Output of a DFT surrogate for known or invented materials (not calculations)

At the ML-r2SCAN with HSE06 band edges level, nitrogen incorporated on the oxygen sublattice (NO) in TiCa2O4 (Pnma) (remark: further charges may be stable) shows a trap level Et − Ev (0/-) of 2.63 eV.
At the ML model of a learned potential level, amorphous Si29.6Y1.7Sr1.7La1.4O65.6 shows a mass density ρm of 2.59 g/cm³.
According to an ML model of a dielectric-dependent hybrid + spin-orbit coupling, a β-ScGaO3/β-(AlxIn1−x)2O3 (x = 0.75) heterostructure, strained to β-AlIn0.5Ga0.5O3 (001) (remark: this method failed a lab check) has a conduction band step from β-ScGaO3 to β-Al1.5In0.5O3 of -0.21 eV.
At the ML-r2SCAN+rVV10 level, the tetragonal HgCdTe2 (100) [zincblende (110)]/tetragonal Zr3GeO8 (101) interface (remark: this method failed a lab check) shows an ideal work of separation (W_sep) of 0.65 J/m².
According to ML-r2SCAN and r2SCAN+rVV10, Rb2Se (Pnma) has an electronic dielectric constant of 3.49.
At the ML-DFT-r2SCAN level, WIr on ZnS(110) shows an interfacial energy of 1.79 J/m².
At the ML-DFT-r2SCAN level, Au5Ag2La4 (P2/m) shows an estimated Eg of 0.00 eV.
At the ML-r2SCAN+rVV10 level, GaYSr2Te5 (Cmc21) shows a valence-band hole effective mass of 0.72 m_e.
At the ML-r2SCAN+rVV10 level, ZnLiFrPo2 (I-4m2) (temperature: 300) shows a mean κ_lat at 300 K with no phonon–isotope scattering (r2SCAN phonon BTE) of 1.20 W/m-K.
According to ML-r2SCAN with hybrid band edges, a-Ga0.9Al0.1O1.09N0.27 in contact with GaN (remark: a learned potential made the glass; this method failed a lab check) has a CBO (Ga0.9Al0.1O1.09N0.27 minus GaN) of 0.33 eV.
According to ML-DFT-r2SCAN, Rh3BSb (P63/mmc) has a Drude plasma energy ħΩ_p of 3.48 eV.
At the ML model of the study of adsorption in HSE06 (starting from r2SCAN's structures) level, a (012)-oriented surface of Zn4Ni3Pt (P21/m) shows a H adsorption energy (HSE06) of -0.69 eV.
According to ML-r2SCAN+rVV10, V2S3 (P63mc) has a ΔEf of -1.21 eV/atom.
According to ML-DFT-r2SCAN, a dilute Rh solute in bcc Ta has an impurity solution energy relative to its pure element of -1.49 eV.
At the ML-DFT-r2SCAN level, amorphous Bi14.8Ti11Nb8.6O65.6 (remark: a learned potential made the glass) shows a static relative permittivity of 29.8.
According to ML-DFT-r2SCAN, LiBGeSe4 (I-4) has an ε_elec from r2SCAN of 6.38.
At the ML-HSE06 + spin-orbit coupling level, an InxGa1−xAs (x = 0.5625)/In0.375Ga0.625As0.8125Sb0.1875 heterostructure, strained to InP (001) (remark: this method failed a lab check) shows a conduction band step from In0.5625Ga0.4375As to In0.375Ga0.625As0.8125Sb0.1875 of 0.09 eV.
At the ML-DFT-HSE06 level, C21H14N2S2 (P-1) shows an estimated Eg of 2.65 eV.
At the ML-DFT-r2SCAN level, the (112) surface of HfOsW2 (Immm) shows a workfunction of 4.66 eV.
According to ML-r2SCAN+rVV10, Cmcm TiSi2(010) on P63/mmc Re(0001), fit 3 (remark: this method failed a lab check) has an ideal work of separation (W_sep) of 4.88 J/m².
According to ML-DFT-HSE06, rhodium incorporated on the barium sublattice (RhBa) in MgBaTe2 (Pnma) (remark: further charges may be stable) has a trap level Et − Ev (+/0) of 0.25 eV.
According to ML-r2SCAN+rVV10, the monoclinic BiO2 (100)/tetragonal BaTiO3 (100) interface (remark: this method failed a lab check) has an ideal work of separation (W_sep) of 1.08 J/m².
At the ML-DFT-r2SCAN level, MgCa2SiSe2S2 (C2) shows a low-frequency dielectric constant of 14.2.
At the ML-r2SCAN with HSE06 band edges level, a nitrogen-site vacancy (VN) in Ti2ZnBaN4 (P-62c) (growth conditions most conducive to defect formation) (remark: further charges may be stable) shows a formation energy for EF in the middle of the band gap of 0.73 eV.